Compound	Functional	Remark	φBn [eV]
Fm-3m CoSi2(110) on Ia-3 Tm2O3(110)	ML-r²SCAN+rVV10 with HSE06 band edges	this method failed a lab check; 4f levels left out	2.0
film of CuAl(112̄) on Mg₂V₂O₇(001)	ML-r²SCAN+rVV10 with HSE06 band edges	this method failed a lab check	0.4
film of TaB₂(0001) on Bi₂Te₃(0001)	ML-r²SCAN+rVV10 with HSE06 band edges	this method failed a lab check	-0.7
film of WB₂(0001) on ZnF₂(100), coincidence cell 2	ML-r²SCAN+rVV10 with HSE06 band edges	this method failed a lab check	1.5
film of Ti₃AlN(100) on FeAs₂(101), coincidence cell 2	ML-r²SCAN+rVV10 with HSE06 band edges	this method failed a lab check	0.7
film of Zr(0001) on AlF₃(101̄4)	ML-r²SCAN+rVV10 with HSE06 band edges	this method failed a lab check	3.0
P4/mmm TiAl(001) on Pmn21 AgCu2PS4(110)	ML-r²SCAN+rVV10 with HSE06 band edges	this method failed a lab check	1.7
P4/mmm MnPt(001) on I-42m Zr3GeO8(101)	ML-r²SCAN+rVV10 with HSE06 band edges	this method failed a lab check	1.5
film of CuAl₂(211) on NdScO₃(100)	ML-r²SCAN+rVV10 with HSE06 band edges	this method failed a lab check; 4f levels left out	1.8
film of Au(111) on Sr₄As₂O(101), coincidence cell 3	ML-r²SCAN+rVV10 with HSE06 band edges	this method failed a lab check	1.0
film of TiAlN₂(001) [rock salt (100)] on monoclinic Ga₂O₃(100)	ML-r²SCAN+rVV10 with HSE06 band edges	this method failed a lab check	-0.2
film of HfTe₃(001) on CdF₂(110)	ML-r²SCAN+rVV10 with HSE06 band edges	this method failed a lab check	2.0